InScTe3 in Cmc21, hydrogen at an interstitial site, Δμ at the growth limit of lowest defect ΔHf
functional: ML-r²SCAN with HSE06 band edges
remark: further charges may be stable
formation energy (EF = Eg/2): 1.66 eV

Zn2Sr2O2SeS in P3m1, europium substitutional on zinc, Δμ at the growth limit of lowest defect ΔHf
functional: ML-r²SCAN with HSE06 band edges
remark: further charges may be stable
formation energy (EF = Eg/2): 1.47 eV